Approximate values: calculated results with some random noise added.

Approximate DFT-HSE06 | a B–vacancy defect pair (B_C–Vac_C) in cubic diamond (C) | binding energy (positive if they attract) (between neutral defects) | 3.29 eV
Our approximate DFT-HSE06 estimate of the binding energy (positive if they attract) (between neutral defects) for Ga on Si's site next to N on C's site in 4H-SiC (P63mc) is 3.65 eV.
Q: What is the approximate DFT-HSE06 binding energy (positive if they attract) (between neutral defects) for Al on Zn's site next to Na on Zn's site in wurtzite ZnO (P63mc) (remark: a level of Na_Zn may be missing)? A: about 3.29 eV.
For a B–Mg defect pair (B_C–Mg_C) in diamond (C), approximate DFT-HSE06 gives the binding energy (positive if they attract) (between neutral defects) as about 3.07 eV.
In the case of S on C's site next to Si on C's site in C (Fd-3m), the binding energy (positive if they attract) (between neutral defects) from approximate DFT-HSE06 is about -0.09 eV.
The predicted binding energy (positive if they attract) (between neutral defects) for a S–Y defect pair (S_N–Y_Al) in 2H-AlN, using approximate DFT-HSE06, is -0.21 eV.
Estimated binding energy (positive if they attract) (between neutral defects) for a vacancy–vacancy defect pair (Vac_Te–Vac_Te) in sphalerite-type CdTe (approximate DFT-HSE06): about 0.46 eV.
Approximate DFT-HSE06 | a N–Nb defect pair (N_S–Nb_W) in 2H-WS2 | binding energy (positive if they attract) (between neutral defects) | about 0.12 eV
At the approximate DFT-HSE06 level, the binding energy (positive if they attract) (between neutral defects) for F on C's site next to interstitial O in 4H-SiC (P63mc) is about 5.11 eV.
